Estimated by a model fitted to DFT

ML-r2SCAN predicts that Si-vacancy-assisted migration of Si-site Nb in SiC in F4̄3m, #216 (3C, neutral charge state) has a migration barrier of 5.02 eV.
ML-estimated r2SCAN predicts that Hf migration by the interstitial mechanism in ZrSiO4 in I41/amd (zircon-type, charge +2) has a migration barrier of 0.47 eV.
ML-predicted r2SCAN gives Cu migration by the vacancy mechanism in GaP in F-43m (zinc-blende, on Ga's site, paired with a vacancy of Ga, charge -5) a migration barrier of 1.93 eV.